ML-r²SCAN with HSE06 band edges predicts that YB2 on AlGaN2(000-1) (remark: this method failed a lab check) has an n-type barrier height of 0.5 eV.